Learned estimates of DFT results for known or invented materials (not first-principles results):

compound	symmetry	system	functional	remark	result
BaPdNpTe3	P21/m	neutral Np vacancy, Np-rich	ML-r2SCAN+rVV10	-	E_form 4.12 eV
Pd3Ac2Te2 (0001)	R-3m	-	ML-DFT-r2SCAN	-	WF 4.72 eV
CsBiSiS4	P21/c	-	ML-r2SCAN+rVV10	-	mh 2.54 m₀
AlSr/a-Al2O3 gate stack	-	-	ML-DFT-r2SCAN	a learned potential made the glass; this method failed a lab check	effective work function 3.27 eV
NaLiSc3BiTe7	I-4c2	-	ML-r2SCAN+rVV10	-	mh 0.47 m₀
a-H-P-Fe-O (18 at.% P, 15 at.% Fe and 5 at.% O, balance H, 2.384 g/cm3)	-	-	ML-r2SCAN+rVV10	a learned potential made the glass	ΔEf -0.07 eV atom⁻¹
Zn4Fe10CuMo	C2/m	-	ML-DFT-r2SCAN	-	free-carrier plasma frequency 3.57 eV
LaNdO3	Pnma	(100) surface, from the bulk band edges	ML-DFT-HSE06	4f levels left out	ionisation energy 6.17 eV